Approximate values from a learned model for known or invented materials.

Compound  Symmetry  Functional  Work function φ [eV]
(100)-oriented CaPd4 surface  I4/mmm  ML-r2SCAN  4.17